* CuZn(110) on Li-ended LiAlO2(101) (γ-LiAlO2 structure): ML-r2SCAN+rVV10 with HSE06 band edges Φ$_{Bn}$ 2.87 eV
* K$_{2}$LaPuS$_{4}$ (P2/m): ML-r2SCAN+rVV10 electron band mass 12.7 m₀
* amorphous gallium-silver-selenium (33 at.% Ga, 30 at.% Ag and 37 at.% Se): ML-r2SCAN with HSE06's shift (remark: a learned potential made the glass; this method failed a lab check) predicted optical gap E$_{opt}$ from Tauc extrapolation 0.98 eV
* Cu10Pt3Si30 (P3m1), (0001) surface: ML-r2SCAN ΔE_F* (r2SCAN) -1.19 eV